# Estimates from a network trained on simulations for known or invented materials (not simulated directly)

Within ML-r²SCAN, quasi-harmonic to first order, NZr2 (space group I41/amd) is found to have an average linear CTE at 300 K (r2SCAN) of 5.3 ppm/°C.
Within ML-r2SCAN, O6RhScZn3 (space group R-3c) is found to have a direction-averaged coefficient of linear thermal expansion (CLTE) at 300 K of 6.3 ppm/°C.